ML-r2SCAN+rVV10 gives non-crystalline Al–La–O–N (23.7 at.% Al, 23.7 at.% La, 15.8 at.% O and 36.8 at.% N) (remark: a learned potential made the glass) a Young's modulus of 105 GPa.
ML-DFT (r2SCAN) gives CaSnRuSi$_2$ (space group I$\bar{4}$m2, No. 119) a bulk modulus of 102 GPa.
ML-DFT (r2SCAN) predicts that Hf2ScZn3Rh2 (space group C2) has a bulk modulus of 135 GPa.
ML-DFT (r2SCAN) predicts that zinc titanium nitride(101) (space group I4$_1$/amd, No. 141) (from the bulk band edges) has an ionization energy of 4.5 eV.
ML-r2SCAN+rVV10 gives a R$\bar{3}$m As(0001)/Fd$\bar{3}$m ZnAl$_2$O$_4$(110) junction (remark: this method failed a lab check) a work of separation of 0.4 J/m².
ML-DFT (r2SCAN) predicts that BaAuAs(10$\bar{1}$1) (space group P6$_3$/mmc, No. 194) has a work function of 2.3 eV.
ML-hybrid DFT (HSE06) gives La on Tl's site in TiAuTl (space group F-43m) (remark: further charges may be stable) a transition level above valence band (0/-1) of 0.8 eV.
ML-HSE06+SOC predicts that an AlGaAs (Al fraction 0.875)/Zn$_{0.3125}$Mg$_{0.6875}$S$_{0.625}$Se$_{0.375}$ heterostructure, coherently strained to (001)-oriented ZnSe (remark: this method failed a lab check) has a hole barrier from the first layer into the second of 1.5 eV.
ML-r2SCAN+rVV10 gives Ba$_3$Li$_3$TiIn$_3$Sn$_2$S$_{13}$ (space group P2$_1$, No. 4) a shear modulus of 18 GPa.
ML-r2SCAN+rVV10 predicts that K$_2$YUTe$_4$ (space group P2/m, No. 10) has a hole mass of 2.9 m_e.
ML-r2SCAN+rVV10 with HSE06 band edges predicts that LiTaO$_3$(10$\bar{1}$0) covered by Ir(001) has an electron barrier of 1.9 eV.
an ML model of a dielectric-dependent hybrid+SOC predicts that LaGa0.75Sc0.25O3/NaSbO3 on SrTiO3(001) (remark: this method failed a lab check) has an electron barrier from the first layer into the second of -3.9 eV.
ML-DFT (r2SCAN) gives the (112) surface of TiCuZn2 (space group C2/m) a work function of 4.4 eV.
ML-DFT (r2SCAN) gives ZIS (space group P$\bar{4}$2m, No. 111) a mean lattice thermal conductivity with one isotope of each element at 300 K by the Boltzmann equation in r2SCAN of 10 W/(m K).
ML-DFT (r2SCAN) gives Sc$_4$IrTe (space group Pnma, No. 62) a plasma frequency of 1.6 eV.
ML-HSE06+SOC gives a SiGe (Ge fraction 0.875)/SiGe (Ge fraction 0.6875) heterostructure, coherently strained to (001)-oriented AlAs (remark: this method failed a lab check) an electron barrier from the first layer into the second of -0.1 eV.